Estimates, from a fitted model

Columns: ML-estimated formation enthalpy per atom [eV/atom]; ML-estimated bulk modulus [GPa]; ML-estimated polycrystalline Young's modulus [GPa]; ML-estimated volume per atom V₀ [Å³ per atom]
CdBrF | -1.7 40 44.1 20.4
K3AgTe2 | -1.0 16 19.1 39.9
Br$_4$HgISn$_2$ | -0.71 17 21.3 32.5
Cs$_7$F$_{19}$Sn$_3$ | -3.0 20 24.2 20.2
AsInO$_4$ | -1.7 90 116 12.81
PTe$_5$ | 0.04 20 24.2 32.7
BFH$_4$NO$_4$Sb | -1.4 27 37.8 10.14
TlBI6 | -0.22 10 11.7 40.2
H$_8$O$_{16}$S$_3$Tb$_2$ | -1.9 52 55 10.46
SrMg(CO3)2 | -2.4 80 102 11.31
V$_{0.96}$Yb$_{0.04}$H$_{1.5}$ | -0.24 130 159 7.46
CsTcTe$_4$ | -0.44 15 19.0 37.5
Cs2NaNCl6 | -1.4 14 18.4 28.8
CuGe$_2$O$_6$ | -1.5 170 222 9.90
PPb$_2$ | -0.08 41 42.1 27.2
ClPrTe | -2.1 60 74 27.5